Machine-learning estimates for known or invented materials (not simulated directly)

Task: estimate the ML-GW (G0W0@r2SCAN) result for Ca15PbCe16O48 (Cm).
Answer: estimated band gap 3.44 eV

Task: estimate the ML-hybrid DFT (HSE06) result for FrHPo (Amm2).
Answer: estimated band gap 0.26 eV

Task: estimate the ML-hybrid DFT (HSE06) result for Fr2Fe2P3O8F7 (P-1).
Answer: estimated band gap 3.87 eV

Task: estimate the ML-hybrid DFT (HSE06) result for IrNb15N16 (Fmm2).
Answer: estimated band gap 0.00 eV